Estimates from a network trained on simulations for real and hypothetical materials:

CuGe₃Ru₆W₂(011̄) (space group P1̄, triclinic) was studied in ML-r2SCAN, where its specific surface energy equals 2.05 J/m^2.